Formula & Space group & Theory & Sunlight absorbed by an opaque piece [%] \\
\hline
Ti$_{20}$Ir$_8$RuRh$_3$ & I4/mcm, No. 140 & ML-DFT-r2SCAN & 42.8 \\
La$_2$Co$_4$PbAs$_3$ & P$\bar{4}$m2, No. 115 & ML-DFT-r2SCAN & 50.0 \\
ScAl$_2$In & I4/mmm, No. 139 & ML-DFT-r2SCAN & 37.5 \\
V$_{12}$Zn$_3$Mo$_9$W$_6$Au$_2$ & Pmmm, No. 47 & ML-DFT-r2SCAN & 34.9 \\
Sc$_2$Pt$_2$SnAl$_3$ & Cm, No. 8 & ML-DFT-r2SCAN & 45.4 \\
Zr$_3$PtN & Cmcm, No. 63 & ML-DFT-r2SCAN & 44.1 \\
In$_8$Zn$_2$Ga$_3$ & Cmmm, No. 65 & ML-DFT-r2SCAN & 13.4 \\
Ba$_2$Cu$_3$Zn$_3$ & Pmmm, No. 47 & ML-DFT-r2SCAN & 35.1 \\
AgMnP$_2$Se$_6$ & C2, No. 5 & ML-r2SCAN+rVV10 & 73.7 \\
Ni$_2$RuZn & P4/mmm, No. 123 & ML-DFT-r2SCAN & 29.9 \\
Ba$_3$Fe$_5$Co$_3$Ge$_4$ & P4/nmm, No. 129 & ML-DFT-r2SCAN & 49.8 \\
ZrAlInBi & Pm, No. 6 & ML-DFT-r2SCAN & 38.7 \\
titanium silicocarbide (Ti$_3$SiC$_2$) & P6$_3$/mmc, No. 194 & ML-DFT-r2SCAN & 46.5 \\
Nb$_2$Ga$_3$Si$_2$ & C2/m, No. 12 & ML-DFT-r2SCAN & 45.1 \\
ErRh2SiSb & I4mm & ML-DFT-r2SCAN & 45.9 \\
HfNb6Ni4Mo & Fmm2 & ML-DFT-r2SCAN & 34.4 \\
Ca$_3$Pd$_2$Ga$_2$ & Immm, No. 71 & ML-DFT-r2SCAN & 35.6 \\
Zr$_8$Sn$_2$Bi & Cmmm, No. 65 & ML-DFT-r2SCAN & 42.9 \\
Sr$_4$La$_3$Mg$_9$Ge$_2$ & P1, No. 1 & ML-DFT-r2SCAN & 39.3 \\
Sr$_3$ScO & Pm$\bar{3}$m, No. 221 & ML-DFT-r2SCAN & 52.8 \\
Ba$_2$Ta$_7$SnMo$_5$PtRh & Imm2, No. 44 & ML-DFT-r2SCAN & 42.6 \\
BaRhBi3 & Pmn21 & ML-r2SCAN+rVV10 & 45.2 \\
La$_4$NiSi & C2/c, No. 15 & ML-DFT-r2SCAN & 40.1 \\
Ca$_9$Zr$_9$Zn$_2$Ga & P2/m, No. 10 & ML-DFT-r2SCAN & 40.5 \\